Estimated by a model fitted to DFT

When an Y–Cr defect pair (Y_Hf–Cr_i) in hafnium(IV) oxide in Pca2_1, no. 29 is calculated with ML-estimated HSE06 (remark: shallow levels aren't counted), the transition level above valence band (0/-1) is 4.03 eV.